Approximate values from a learned model for real and hypothetical materials.

BiCuTe (P1) by ML-r²SCAN -> estimated fundamental gap including spin–orbit effects 0.0 eV
Ga6Ni9Ir11Rh6 (P321) by ML-r²SCAN -> real relative permittivity (n² − k²) at 633 nm -10
Y4Ru2Rh (R-3m) by ML-r²SCAN -> B 92 GPa
HfCr14W (Cmmm) by ML-r²SCAN -> CIE L* 79
SrPd(SeO3)2 (C2/c) by ML-r²SCAN -> dimensionless Fröhlich coupling strength for electrons 6
Ca3Pd3Al8 (Immm) by ML-r²SCAN -> transverse acoustic velocity 3.5 km s⁻¹
BaB4S7 (Pmn21) by ML-r²SCAN -> n 2.4
Y6Co5Si3Rh10 (Pbam) by ML-r²SCAN -> magnetic moment 0.36 μB per atom
SrCu2(GaO3)2 (I-42m) by ML-r2SCAN+U -> max. atomic-sphere spin moment ms 0.7 Bohr magnetons
Sr15Ta6Fe2O33 (P1) by ML-r²SCAN -> tensile modulus 169 GPa
C7H4NaNO2Se2 (P2_1/c) by ML-r2SCAN+rVV10 -> estimated band gap volume deformation potential 1.3 eV
TiCoH3 (Cmcm) by ML-r²SCAN -> zero-point energy (ZPE) 141 meV/atom
Ba2PdNRu6 (P4/nmm) by ML-r²SCAN -> unscreened intraband plasma energy 3.8 eV
Nb14RuMo (Cmmm) by ML-r²SCAN -> visible light transmission (VLT) through a 10 nm film 17 %
HfC(110) covered by Ir(111) by ML-r2SCAN+rVV10 -> interfacial separation 1.9 Å
MgLaPS (R3m) by ML-r2SCAN+rVV10 shifted to the HSE06 gap -> direct-transition absorption coefficient α(589 nm) 1 per μm
Zn3Ta2O8 (P212121) by ML-r²SCAN -> Pugh's ratio B/G 2.7
Rb4BN2Cl (P321) by ML-r²SCAN -> magnetic moment 0.00 μB per atom
Ca2Sb2Te5 (P-3m1) by ML-r2SCAN+rVV10 -> estimated band gap volume deformation potential 3.2 eV
Al2SnS4 (P-3m1) by ML-HSE -> estimated fundamental gap including spin–orbit effects 1.6 eV
Ge3O(OH)2I2 (P-1) by ML-r²SCAN -> κL,min 0.35 W/m·K
Sb2Te2S (C2/m) by ML-r2SCAN with spin–orbit coupling -> conduction-electron spin splitting 0 meV
HfSnO4 (I4_1/a) by ML-r²SCAN -> effective mass of electrons in the (001) plane 0.4 m_0
Fm-3m Pd(100) on P42/mnm TiO2(100) by ML-r2SCAN+rVV10 with HSE06 band edges (remark: this method failed a lab check) -> φBp 2.8 eV
SrCo4Cu6Si3Ni6 (P4/mmm) by ML-r²SCAN -> σ_abs/V for a small spherical nanoparticle in water at λ = 400–700 nm 18 μm²/μm³
Tl2SeO4 (P2_12_12_1) by ML-HSE -> estimated lowest direct energy gap with spin–orbit effects 4.5 eV
LaSmTa2O8 (C2) by ML-r2SCAN, of the electrons alone, at long wavelengths -> n 2.1
NbZr3C2Te2 (P3m1) by ML-r²SCAN -> total DOS at the Fermi energy calculated with SOC 0.28 per eV per atom
SrAuF5 (P-1), 300 K by ML-r²SCAN -> off-diagonal contribution to lattice thermal conductivity in percent 19
Sc3Mn3Al12Tc2Pd6 (Pnma) by ML-r²SCAN -> unscreened intraband plasma energy 2.1 eV
In2GaSiRuRh (Cmcm) by ML-r2SCAN+rVV10 -> density of states at the Fermi level 0.31 per eV per atom
AgHoSe2 (R-3m) by ML-r2SCAN+rVV10 -> electron mass parallel to the c-axis 0.8 m_0